# Predictions of a model fitted to DFT (not first-principles results)

We ran ML-r2SCAN+rVV10 with HSE06 band edges on orthorhombic Sr3Sn2O7 (100) covered by tetragonal SnF4 (001) and found that its ΔEv (film relative to the substrate) is -4.6 eV.
When PbFCl-type LaSF (101) covered by orthorhombic Ca2SnO4 (010), fit 3 is calculated with ML-r2SCAN+rVV10 with HSE06 band edges, the ΔEv (film relative to the substrate) is -1.3 eV.
When hexagonal MoS2 (0001) covered by cubic GaSb (110) is calculated with ML-r2SCAN+rVV10 with HSE06 band edges, the ΔEv (film relative to the substrate) is 0.9 eV.
We ran ML-r2SCAN+rVV10 with HSE06 band edges on cubic BaSnO3 (110) covered by cubic CaS (100) and found that its ΔEv (film relative to the substrate) is 2.1 eV.